# Machine-learning estimates (not simulated directly)

ML-HSE06 run on K3Be2PaO6 in P-3m1 finished: high-frequency dielectric constant ε∞ = 2.83
ML-HSE06, on the structure from r2SCAN run on NaLiSbAsO6 in R3 finished: high-frequency dielectric constant ε∞ = 3.09
ML-HSEsol run on CdSiSb2 in I-42d finished: high-frequency dielectric constant ε∞ = 13.6
ML-r2SCAN run on Li6Zn3Ag2Ge3S13 in C2/c finished: high-frequency dielectric constant ε∞ = 4.99
ML-r2SCAN run on MgHfN2 in R-3m finished: high-frequency dielectric constant ε∞ = 7.11
ML-HSE06 run on Ir2SnSb4Te in Pnnm finished: high-frequency dielectric constant ε∞ = 18.9
ML-r2SCAN run on As3Se2S4 in Pnma finished: ion-clamped dielectric constant (r²SCAN) = 8.4
ML-r2SCAN0 run on Sr3Y4O9 in R3 finished: high-frequency dielectric constant ε∞ = 3.28